crystal & symmetry & theory & plasma frequency [eV] \\
\hline
Pd2IrTe4 & P4/m & ML-r2SCAN & 3.15 \\
Ir3Co & Pm-3n & ML-r2SCAN & 4.77 \\
NiGaAl & F-43m & ML-r2SCAN & 8.46 \\
La10Zr3InGa2FeRh4 & P3m1 & ML-r2SCAN & 1.89 \\
Ca2Au2Sc & Cmmm & ML-r2SCAN+rVV10 & 3.53 \\
SrZn18Cu6Sb3P2 & P3m1 & ML-r2SCAN & 3.39 \\
Ga3Ni2Pt3 & P3m1 & ML-r2SCAN & 4.65 \\
La5Te & P4/mmm & ML-r2SCAN & 2.91 \\
V5Fe6Ga & Immm & ML-r2SCAN & 3.15 \\
Ti4CSe5 & C2/m & ML-r2SCAN & 2.37 \\
SnGe5Si & R-3m & ML-r2SCAN & 1.69 \\
Ta4GaZn & P4/mmm & ML-r2SCAN & 4.40 \\